# Neural-network predictions for materials that may not exist (not calculations)

Rb5Gd4Sc6Tl5O20 in C2/m
functional: ML-r2SCAN+rVV10
remark: without LO-TO splitting
highest phonon wavenumber at q = 0 (without LO–TO splitting): 669 1/cm

MgGe$_4$O$_9$ in C2
functional: ML-r2SCANh
remark: without LO-TO splitting
highest phonon wavenumber at q = 0 (without LO–TO splitting): 933 1/cm

Ca$_2$LaO$_2$(AsO$_4$) in Cmc2$_1$
functional: ML-r2SCAN meta-GGA
remark: without LO-TO splitting
highest phonon wavenumber at q = 0 (without LO–TO splitting): 831 1/cm

Na$_3$Li$_2$MnSbAs$_2$O$_{11}$ in C2/c
functional: ML-r2SCAN meta-GGA
remark: without LO-TO splitting
highest phonon wavenumber at q = 0 (without LO–TO splitting): 825 1/cm